NiSiS3 in Pmn21
functional: ML-r2SCAN and r2SCAN+rVV10
static dielectric constant ε_0: 7.7